Task: estimate the ML-r2SCAN result for BaLaMgNbO6 in F-43m.
Answer: optical dielectric constant calculated with r2SCAN 4.6

Task: estimate the ML-LDA result for NbPdB in Cmcm.
Answer: compression modulus 267 GPa

Task: estimate the ML-r2SCAN result for the crystalline WAlN2–a-HfO2 interface (remark: a learned potential made the glass).
Answer: work of separation W_sep without relaxation 2.9 J m-2

Q: What does ML-r2SCAN give for Na4Mo5O17 in P-1?
A: The direction-averaged phonon thermal conductivity of the isotopically pure crystal at room temperature from the Boltzmann transport equation with r2SCAN is 1.0 W/m·K.